These notes report only estimates from a machine-learned model of what the named methods would give, not calculations or measurements. Some random noise has been added.

Checked the ML-r2SCAN+rVV10 relaxed work of separation (impurity left on the energetically preferred surface) for an overlayer of Cu(111) on BaO-ended BaZrO3(001) (cubic perovskite structure) with an amount of O equivalent to 0.10 ML at the buried interface (remark: this method failed a lab check: a work of adhesion's change between two substrates) and got 0.86 J/m2.
The ML-r2SCAN prediction for the relaxed work of separation of an interface holding H at a coverage of 2/3 ML between Ta(110) and rhombohedral trifluoride-type AlF3(01-12) (remark: not checked against measurements) is about 0.4 J/m2.
As for an extra Na atom between lattice sites sitting between the Mg film and the Si(111) surface (remark: an idealized interface), the segregation energy (final minus initial energy as the dopant leaves the semiconductor interior for the best interface site) with ML-r2SCAN comes out at -0.2 eV.
For interstitial Au at the interface of SiGe(001) with an overlayer of Nb5Si3 (remark: an idealized interface), the dopant segregation energy (positive if the dopant prefers the semiconductor interior to every interface site) at the ML-r2SCAN level of theory is -3.2 eV.
Question: For an extra N atom between lattice sites at the YNi/Si(001) interface (remark: an idealized interface), what is the interfacial segregation energy in ML-r2SCAN? Answer: -2.8 eV.
Using ML-r2SCAN+rVV10, we find that the relaxed adhesion energy (work per area to split the interface, minimized over which surface keeps the impurity) for Ru(0001)/C54-type TiSi2(010) with N at a dose of 1.4e15 cm^-2 between film and substrate (remark: this method has passed no lab check, and failed one on pairs that react) is 1.66 J/m².
The ML-r2SCAN relaxed adhesion energy (work per area to split the interface, minimized over which surface keeps the impurity) for the interface between Zn(0001) and CrB-type NbB(111) containing 7.3e14 atoms/cm² of C (remark: not checked against measurements) is 1.22 J/m2.
Going by ML-HSE06, the defect-pair binding energy for substitutional As on the Ge site with substitutional Cd on the Ge site as its nearest neighbour in SiGe (remark: all defects neutral) should be 1.0 eV.
When LaAlO3 containing vanadium substituting for La and an extra Pt atom between lattice sites as nearest neighbours (remark: all defects neutral) is treated with ML-HSE06, the defect-defect binding energy is 3.87 eV.
Turning to Bi occupying one Si site at the Ni3Ge/SiGe(001) interface (remark: an idealized interface), the ML-r2SCAN interfacial segregation energy amounts to -1.1 eV.
We consider C-ended tungsten carbide-type WC(0001) coated with In(101), with C at 0.43 monolayer coverage at the boundary (remark: not checked against measurements), for which the ML-r2SCAN work of separation after relaxation is 1.6 J/m².
For substitutional B at the interface of Si(110) with an overlayer of Ti3Rh5 (relaxed from COD 1523696) (remark: an idealized interface), the ML-r2SCAN segregation energy is -0.8 eV.
With ML-HSE06, the neutral-pair binding energy (positive when the pair is more stable than its separate neutral parts) for a single Al interstitial immediately neighbouring Li occupying one Ge site in Ge (Fd-3m) is 4.2 eV.
For the interface segregation energy (referenced to the dopant inside the semiconductor, negative if the best interface site attracts it) of an interstitial H atom at the buried interface of Er3Si5 (AlB2 type with ordered vacancies)-covered Si(110) (remark: an idealized interface), ML-r2SCAN yields about -1.4 eV.
Estimated best-site segregation energy (interface minus semiconductor interior) for the Mn interstitial at the interface of amorphous ScTaO4 on Si(001) (remark: an idealized interface; a learned potential made the glass) (ML-r2SCAN): 0.1 eV.
Q: What is the ML-HSE06 pairwise binding energy for the nearest-neighbour configuration of substitutional S on the O site and an extra Au atom between lattice sites in MgO (remark: all defects neutral)? A: 0.7 eV.
